Machine-learning estimates, not calculations

{"compound": "Fm-3m LaH2(110) on I-42m V3S(100)", "method": "ML-predicted r2SCAN+rVV10", "work of separation [J/m²]": 1.87}